MoPd2As7(112) surface (I4/mmm); an ML model of the study of adsorption in HSE06+D4 (starting from r2SCAN+rVV10's structures); adsorption energy ΔE_H calculated with HSE06+D4 -0.23 eV
CuSn (P63/mmc), neutral vacancy on the Cu sublattice (V_{Cu}), Cu-rich; ML-r²SCAN; ΔEf 0.49 eV
amorphous aluminum tantalum silicon oxide (Al0.87Ta0.09Si0.04O1.61); an ML model of a learned potential; dens. 3.58 g/cm³
ZrTiIr (Pnma); ML-r²SCAN; rigidity modulus 51 GPa
Mg (P63/mmc), dilute Si solute; ML-r²SCAN; solution energy relative to the elemental solute 0.08 eV
interface between Sn(100) and CaMoO4(001); ML-r2SCAN+rVV10 (remark: this method failed a lab check); work of separation 0.33 J/m^2
V6IrAu(321) surface (Pm-3); ML-r²SCAN; work function φ 4.07 eV
MgAl2O4(111) (Fd-3m) deposited on ZnSe(100) (F-43m); ML-r2SCAN+rVV10 (remark: this method failed a lab check); work of separation 1.95 J/m^2
AlAs0.75Sb0.25/InAs0.375P0.375Sb0.25 heterostructure on a (001) GaAs substrate; ML-HSE06 + SOC (remark: this method failed a lab check); VBO (AlAs0.75Sb0.25 relative to InAs0.375P0.375Sb0.25) -0.61 eV
Na4Ag6Zn2Pt4SeS12(102) surface (I-42m); ML-r²SCAN; γ_surf 0.51 J/m^2
Ca2AsI(10-14) (R-3m)/BaSnO3(100) (Pm-3m) interface, fit 3; ML-r2SCAN+rVV10 with HSE06 band edges; VBO (Ca2AsI relative to BaSnO3) 2.89 eV
Y6WO12 (R-3), migration of the Y vacancy, ion charge: 3, path: the easiest; ML-HSE06 on a learned potential's paths; migration barrier 2.61 eV
stack with a mixed oxide of barium (75%) and protactinium (25%) between amorphous SiO2 and amorphous HfO2; ML-r²SCAN (remark: a learned potential made the glass; this method failed a lab check; the HfO2 is largely crystalline); threshold voltage shift ΔVth -1.038 V
ZnAs2 (P43212), C at the As position (C_{As}); ML-r2SCAN with HSE06 band edges (remark: further charges may be stable); (0/1−) defect level above the top of the valence band 0.16 eV
P-3m1 BaMg2P2(0001) on I-42d CuInS2(101); ML-r2SCAN+rVV10 (remark: this method failed a lab check); work of separation 0.87 J/m^2
Hf2OS3 (P21/m), carriers: electrons; ML-HSE06 with spin-orbit coupling where it matters, over all directions; electron effective mass 0.81 m₀
GaAs0.875P0.125/AlAs heterostructure on a (001) In0.8125Al0.1875P substrate; ML-HSE06 + SOC (remark: this method failed a lab check); CBO (AlAs relative to GaAs0.875P0.125) 0.22 eV
GaN(000-1)–Ir interface; ML-r2SCAN with HSE06 band edges (remark: this method failed a lab check); n-type SBH 1.11 eV
BaInTaO5(110) surface (C2/c); an ML model of the study of adsorption in HSE06+D4 (starting from r2SCAN's structures); adsorption energy ΔE_F calculated with HSE06+D4 0.72 eV
amorphous Se-Si-Sb (14 at.% Si and 9 at.% Sb, balance Se); an ML model of a learned potential; dens. 3.96 g/cm³
VSe2/PtS2 monolayer; ML-r2SCAN+rVV10 with HSE06 band edges (remark: this method failed a lab check); n-type SBH 0.94 eV
Sr2FeAsO6 (Fm-3m), at 300 K; ML-r2SCAN+U; lattice thermal conductivity κ_pure of isotopically pure material 6.9 W/(m K)
O-terminated diamond(110)–ZrB2 interface; ML-r2SCAN with HSE06 band edges (remark: this method failed a lab check); n-type SBH 3.18 eV
Ca2Sn3Ge3 (P-6m2); ML-r²SCAN; ΔEf -0.27 eV per atom